These calculated values have been blurred a little, so none is exact

Q: What does approximate r2SCAN give for Si migration by the interstitial mechanism in HfO2 (Pca21) (polar orthorhombic, charge +4)?
A: The rate-limiting migration barrier (along [0 0 1]) is 2.08 eV.

Q: What does approximate HSE06 give for the -3 state of Li_Be with a neighbouring V_Be in wurtzite BeO (remark: The guest and the vacancy have formal charges of one sign, so they may repel, and be kept together only by the definition)?
A: The migration enthalpy (within the (0 0 1) plane) is 2.44 eV.

Task: estimate the approximate HSE06 result for one B atom in place of a host Si atom directly beside the In-on-Si substitution in diamond cubic Si.
Answer: defect-pair binding energy for B_Si(-1) + In_Si(0) → B_Si–In_Si(-1) 0.19 eV

Task: estimate the approximate HSE06 result for the 0 state of diffusing Ar interstitials in GaAs (F-43m) (zinc-blende).
Answer: rate-limiting migration barrier (in all three dimensions) 1.08 eV

Q: What does approximate HSE06 give for substitutional nitrogen on the oxygen sublattice paired with nitrogen replacing an oxygen atom in beta-Ga2O3 (C2/m)?
A: The binding energy with pair and constituents neutral is 2.01 eV.

Task: estimate the approximate HSE06 result for F replacing a N atom beside a Ca atom occupying a Ga site in wurtzite GaN.
Answer: E(+1/-1) − E_VBM 2.77 eV

Q: What does approximate HSE06 give for B migration by the interstitial mechanism in MoS2 (P63/mmc) (bulk 2H, charge +1)?
A: The activation energy for migration (within the (0 0 1) plane) is 0.82 eV.

Q: What does approximate HSE06 give for the first-neighbour pair formed by F occupying one O site and one F atom in place of a host O atom in zircon, ZrSiO4 (remark: F_O–F_O(0) has rearranged away from the named sites; the host may rearrange around F_O–F_O(0))?
A: The binding energy for all-neutral constituents is 2.39 eV.

Q: What does approximate HSE06 give for a complex of interstitial Na and Ge at a site normally held by Si at nearest-neighbour separation in alpha-quartz SiO2 (P3221)?
A: The binding energy (positive if they attract) (between neutral defects) is 1.65 eV.

Task: estimate the approximate r2SCAN result for mobile interstitial O carrying total charge 0 in orthorhombic YF3.
Answer: energy barrier for diffusion (excluding formation) (in all three dimensions) 0.66 eV

Task: estimate the approximate HSE06 result for a nearest-neighbor pair of substitutional Sr on the Hf sublattice and Si on the Hf site in HfZrO4 (Pc) (an ordered alloy) (remark: the host may rearrange around Si_Hf–Sr_Hf(0)).
Answer: E_B (neutral) 1.96 eV

Task: estimate the approximate HSE06 result for the Li_Al-Li_Al complex in wurtzite AlN (remark: Li_Al–Li_Al can rearrange into a lower defect).
Answer: ε(-2/-3) measured down from the conduction band edge 3.17 eV

Q: What does approximate HSE06 give for the N_O-Zr_Sc complex in cubic Sc2O3 (Ia-3) (remark: N_O–Zr_Sc(+5) has rearranged away from the named sites; N_O–Zr_Sc(+5) may not be converged)?
A: The ε(+5/+3) measured down from the conduction band edge is 4.51 eV.

Q: What does approximate HSE06 give for a single O vacancy and a vacancy left by a missing O atom side by side in A-type La2O3?
A: The ε(+2/+1) − E_V is 3.63 eV.

Q: What does approximate HSE06 give for Ta occupying one Zr site next to the N_O substitutional defect in monoclinic ZrO2?
A: The binding energy for N_O(+2) + Ta_Zr(+1) → N_O–Ta_Zr(+3) is 0.33 eV.

Q: What does approximate r2SCAN give for interstitial Mo atoms [+2] in bulk hexagonal BN (unpaired electrons: 2)?
A: The kinetic barrier to long-range diffusion (within the (0 0 1) plane) is 2.18 eV.

Task: estimate the approximate r2SCAN result for K migration by the interstitial mechanism in Al2O3 (R-3c) (corundum, charge +1).
Answer: migration barrier (within the (0 0 1) plane) 2.56 eV

Q: What does approximate HSE06 give for a complex of substitutional Mg on the Ti sublattice and an O vacancy in rutile TiO2 (remark: sensitive to the host's soft mode)?
A: The energy released by the reaction Mg_Ti(-2) + v_O(+1) → Mg_Ti–v_O(-1) is 0.22 eV.

Task: estimate the approximate r2SCAN result for tin migration by the interstitial mechanism in InP (F-43m) (zinc-blende, charge +2).
Answer: long-range migration barrier (in all three dimensions) 1.05 eV

Q: What does approximate HSE06 give for a single Cl atom replacing S next to Cl on the S sublattice in bulk 2H-WS2 (remark: Cl_S–Cl_S(+2) has its parts in two layers)?
A: The complex binding energy with E_F at mid-gap is 0.63 eV.

Q: What does approximate HSE06 give for a nearest-neighbor pair of a N_O substitution and substitutional aluminum on the silicon sublattice in HfSiO4 (I41/amd) (remark: Al_Si–N_O(+4) has rearranged away from the named sites)?
A: The thermodynamic charge transition level (+4/+3) from the valence band is 1.3 eV.

Task: estimate the approximate HSE06 result for interstitial O next to an extra N atom between lattice sites in 4H-SiC (remark: N_i–O_i can rearrange into a lower defect; at or just beyond a band edge in HSE06).
Answer: E(-1/-3) − E_VBM 3.48 eV

Q: What does approximate HSE06 give for the +2 state of interstitial Ni in Y2O3 (Ia-3) (bixbyite, unpaired electrons: 2)?
A: The migration energy (in all three dimensions) is 0.85 eV.

Task: estimate the approximate HSE06 result for O on C's site next to Sn on C's site in diamond.
Answer: association energy for O_C(-1) + Sn_C(0) → O_C–Sn_C(-1) 3.95 eV